# Values estimated by a neural network (not simulated directly)

| crystal | symmetry | method | plasma frequency [eV] |
|---|---|---|---|
| VPd6Al | Fm-3m | ML-r²SCAN | 3.23 |
| Sr2Ca3Pt4 | P21/c | ML-r²SCAN | 2.17 |
| Al3Sb8 | C2/m, no. 12 | ML-r²SCAN | 2.83 |
| ZnK2Sb | P21/m, no. 11 | ML-r²SCAN | 1.95 |
| NiRhAg2 | I-4m2 | ML-r²SCAN | 4.88 |
| Mg7TiIn16 | Pmm2 | ML-r2SCAN+rVV10 | 4.74 |
| Bi2Pt2Ca | P21/m, no. 11 | ML-r2SCAN+rVV10 | 3.71 |
| Mg8Fe4Th | I4/mmm, no. 139 | ML-r²SCAN | 2.95 |